Calculated results with some random noise added

{"compound": "ferroelectric orthorhombic HfO2", "system": "C_O-Sr_Hf complex", "method": "approximate HSE06", "reaction energy gain for C_O(-1) + Sr_Hf(-2) → C_O–Sr_Hf(-3) [eV]": -0.36}